Estimated by a model fitted to DFT

ML-predicted r2SCAN+rVV10 gives cubic YbPd (111) on a tetragonal LaOF (100) substrate (remark: this method failed a lab check: work of separation) a work of separation per unit area of 1.56 J/m^2.